ML-r2SCAN meta-GGA predicts that Al3Si on amorphous Al2O3 (remark: a learned potential made the glass; this method failed a lab check) has an effective gate work function φm,eff of 3.65 eV.